# Surrogate-model predictions for real and hypothetical materials (not calculations)

Within ML-DFT (r2SCAN), Sc3NiPtInAl3 (P-6) is found to have a ħω_p of 3.5 eV.
K12H19LiO3 (P-1) was studied in ML-hybrid DFT (HSE06), where its predicted band-gap energy equals 4.7 eV.
K3Pa2PuTe6 (C2/m) was studied in ML-r2SCAN+rVV10, where its predicted band-gap energy equals 0.0 eV.
Al replacing Si (Al_{Si}) in ordered BeGe0.5Si0.5P2 (I-4) was studied in ML-r2SCAN with HSE06 band edges (remark: further charges may be stable), where its ε(0/-) − Ev equals 0.0 eV.
SrY2Si3O10(101) (P21/m) (from the bulk band edges) was studied in ML-DFT (r2SCAN), where its ionization energy equals 6.6 eV.
Within ML-hybrid DFT (HSE06), TiMoN4H2 (Pm) is found to have an electronic contribution to the dielectric constant of 7.4.
Within ML-r2SCAN with HSE06 band edges, a Zr5Si3/Ge (110) Schottky junction (remark: this method failed a lab check) is found to have an n-SBH of 0.5 eV.
TiSiO4(110) (I41/amd) was studied in ML-DFT (r2SCAN), where its ionization energy equals 8.1 eV.
KNaLi3SnSe7 (C2/m) was studied in ML-r2SCAN+rVV10, averaged at 300 K, where its avg. mh* equals 1.5 m_e.
Within ML-r2SCAN+rVV10, the B-terminated W2B (001) (CuAl2 structure)–Sr (001) interface (remark: this method failed a lab check) is found to have a work of separation (WoS) of 2.0 J m-2.
Within ML-DFT (r2SCAN), ordered InAs0.25P0.75(211) (I-42m) is found to have a surface formation energy of 0.8 J m-2.
Within ML-DFT (r2SCAN), ThPa3Tl12 (Pm-3m) is found to have a K0 of 65 GPa.
Within ML-hybrid DFT (HSE06), Si on B's site in B (R-3m) (remark: further charges may be stable) is found to have an ε(+/0) − Ev of 1.3 eV.
Within ML-DFT (r2SCAN), the (100) surface of V5NiRu2 (P-4m2) is found to have a vacuum work function of 4.3 eV.
Within ML-r2SCAN+rVV10 with HSE06 band edges, Ca3SnO (110) (Pm-3m) with a GaP (110) (F-43m) overlayer is found to have a VBO (GaP relative to Ca3SnO) of -1.6 eV.
Interstitial H in HfSc4Ga4Ge3S15O5 (Cm) (in the growth that favours it most) was studied in ML-r2SCAN with HSE06 band edges (remark: further charges may be stable), where its defect formation energy E^f for a mid-gap Fermi level equals 0.6 eV.